# Surrogate-model predictions for real and hypothetical materials (not calculations)

According to ML-r2SCAN+rVV10, ClOF₃ in No. 19 has a mean phonon frequency of 338 cm-1.